ML estimates for possibly hypothetical materials

With ML-HSE06+SOC, we obtain for the In<sub>0.5</sub>Ga<sub>0.5</sub>As<sub>0.5625</sub>Sb<sub>0.4375</sub>/InSb<sub>0.3125</sub>P<sub>0.6875</sub> heterojunction, pseudomorphic on AlSb(110) (remark: this method failed a lab check) a valence band offset ΔE<sub>v</sub> (positive if lower in InP<sub>0.6875</sub>Sb<sub>0.3125</sub>) of 0.22 eV.
Calculations on Sb2In2S5 (space group P-3m1) with ML-vdW-DF-cx yield an E<sub>f</sub> of -0.37 eV per atom.
With ML-HSE06+SOC, we obtain for the In<sub>0.0625</sub>Ga<sub>0.9375</sub>As<sub>0.125</sub>P<sub>0.875</sub>/In<sub>0.9375</sub>Al<sub>0.0625</sub>As<sub>0.875</sub>Sb<sub>0.125</sub> heterojunction, pseudomorphic on InP(110) (remark: this method failed a lab check) a conduction band offset ΔE<sub>c</sub> (positive if lower in In<sub>0.0625</sub>Ga<sub>0.9375</sub>As<sub>0.125</sub>P<sub>0.875</sub>) of -0.24 eV.
With ML-PBEsol+SOC, we obtain for hexagonal Hf<sub>2</sub>As (space group P6<sub>3</sub>/mmc) a ρ(300 K) of 65 μΩ cm.
Calculations on monoclinic C<sub>10</sub>H<sub>14</sub>O<sub>4</sub> (space group C2) with ML-r2SCAN+rVV10 yield a shear elastic modulus of 6.7 GPa.
With ML-r2SCANh, we obtain for Na5K3Fe4O12 (space group C2/m) a static dielectric constant of 10.7.
Calculations on the (112) surface of RhPd2Cu (space group I4/mmm) with ML-DFT-r2SCAN yield an E<sub>surf</sub> of 1.69 J/m2.
Calculations on K2CdGeSe4 (space group P1) (temperature: 300) with ML-r2SCAN+rVV10 yield an isotopically pure average lattice thermal conductivity at room temperature (r2SCAN, BTE) of 0.48 W/mK.
Calculations on a-As<sub>21</sub>Sb<sub>19</sub>Te<sub>48</sub>S<sub>12</sub> with ML-DFT-HSE06 (remark: a learned potential made the glass) yield an estimated E<sub>gap</sub> (excl. tail states) of 1.38 eV.
With ML-DFT-r2SCAN, we obtain for a dilute Mo solute in Rh (space group Fm-3m) an E<sub>sol</sub> relative to the pure solute element of -1.04 eV.
With ML-DFT-PBEsol, we obtain for orthorhombic CrPt<sub>2</sub> (space group Immm) a bulk modulus of 262 GPa.
With ML-r2SCAN+rVV10, we obtain for a film of SnS(100) on VN(100) (remark: this method failed a lab check) a work of separation of 0.66 J/m2.
With ML-r2SCAN+rVV10, we obtain for V<sub>2</sub>C(110) covered by Ba(110) (remark: this method failed a lab check) a work of separation of 1.95 J/m2.
With ML-HSE06 on a learned potential's paths, we obtain for Sc vacancy hopping in cubic scandium sesquitelluride (space group Ia-3) (ion charge: 3, path: the easiest) a migration barrier of 1.22 eV.
Calculations on Pb3CuTi5O14 (space group C2/c) with ML-DFT-r2SCAN yield a hole effective mass of 8.4 m0.
Calculations on a-(ZrO<sub>2</sub>)<sub>0.619</sub>(TeO<sub>2</sub>)<sub>0.351</sub>(Nb<sub>2</sub>O<sub>5</sub>)<sub>0.031</sub> with ML-r2SCAN+rVV10 (remark: a learned potential made the glass) yield a tensile modulus of 85 GPa.
Calculations on a neutral missing Sc atom in cubic Ca<sub>3</sub>Sc<sub>2</sub>Ti<sub>3</sub>O<sub>12</sub> (space group Ia-3d) (Sc-rich) with ML-DFT-r2SCAN yield a defect formation enthalpy ΔH<sub>f</sub> of 14.93 eV.
With ML-r2SCAN+U, we obtain for rhombohedral NNiS<sub>3</sub> (space group R3) (at 300 K) an isotopically pure lattice thermal conductivity of 5.2 W/mK.
With ML-r2SCAN with HSE06's shift, we obtain for amorphous Sc49Ti41Hf10 oxide (remark: a learned potential made the glass; this method failed a lab check) an estimated optical gap E<sub>opt</sub> from Tauc extrapolation of 4.34 eV.
Calculations on TaNi<sub>2</sub> deposited on ZnSe(001) with ML-DFT-r2SCAN yield a specific interface energy γ<sub>i</sub> of 1.26 J/m2.
Calculations on an interstitial H atom in hexagonal BaSn<sub>3</sub>O<sub>4</sub> (space group P-62c) with an ML model of the study of a defect (r2SCAN, against HSE06's band edges) (remark: further charges may be stable) yield an E<sub>f</sub>(defect) at E<sub>F</sub> = (E<sub>V</sub> + E<sub>C</sub>)/2 for the most favorable chemical potentials of 1.34 eV.
With an ML model of a learned potential, we obtain for amorphous Ta50Si29Ti11Y10 oxide a mass density (ρ) of 5.13 g/cm3.
With ML-r2SCAN+U+rVV10, we obtain for trigonal MnSn<sub>2</sub>F<sub>6</sub> (space group P-31m) an electron band mass of 0.69 m0.
Calculations on the Ga<sub>0.625</sub>Al<sub>0.375</sub>N/Al<sub>0.9375</sub>In<sub>0.0625</sub>N heterojunction, pseudomorphic on Al<sub>0.5</sub>Ga<sub>0.5</sub>N(0001) with ML-HSE06+SOC (remark: this method failed a lab check) yield a valence band offset ΔE<sub>v</sub> (positive if lower in In<sub>0.0625</sub>Al<sub>0.9375</sub>N) of 0.33 eV.
With ML-r2SCANh, we obtain for MgZn3Se4 (space group I-42m) an ε<sub>∞</sub> of 5.51.
With ML-DD-RSH-CAM, we obtain for Bi on O's site in CaC2O4 (space group Pmna) (remark: further charges may be stable) a (0/1+) defect level above the top of the valence band of 4.69 eV.
With an ML model of a dielectric-dependent hybrid+SOC, we obtain for the LaIn<sub>0.25</sub>Al<sub>0.75</sub>O<sub>3</sub>/La<sub>0.5</sub>Y<sub>0.5</sub>Al<sub>0.75</sub>Lu<sub>0.25</sub>O<sub>3</sub> heterojunction, pseudomorphic on K<sub>0.5</sub>Ag<sub>0.5</sub>NbO<sub>3</sub>(001) (remark: this method failed a lab check) a conduction band offset ΔE<sub>c</sub> (positive if lower in LaAl<sub>0.75</sub>In<sub>0.25</sub>O<sub>3</sub>) of 0.65 eV.
With ML-DFT-r2SCAN, we obtain for a-(Ga<sub>2</sub>O<sub>3</sub>)<sub>0.95</sub>(Y<sub>2</sub>O<sub>3</sub>)<sub>0.05</sub> (remark: a learned potential made the glass) a total dielectric constant (electronic + ionic) of 11.5.
Calculations on a-(SiO<sub>2</sub>)<sub>0.648</sub>(CaO)<sub>0.235</sub>(La<sub>2</sub>O<sub>3</sub>)<sub>0.067</sub>(Al<sub>2</sub>O<sub>3</sub>)<sub>0.05</sub> with ML-r2SCAN+rVV10 (remark: a learned potential made the glass) yield a mass density (ρ) of 3.15 g/cm3.
With ML-DFT-r2SCAN, we obtain for the (0001) surface of Cu3Cd2Zn (space group R-3m) an E<sub>surf</sub> of 1.12 J/m2.
Calculations on monolayer arsenene on TiSe2 with ML-r2SCAN+rVV10 yield an unrelaxed work of separation W<sub>sep</sub> of 0.27 J/m2.
With ML-DFT-r2SCAN, we obtain for monoclinic Sc<sub>3</sub>AgGa<sub>3</sub> (space group C2/m) an estimated VBM–CBM gap of 0.00 eV.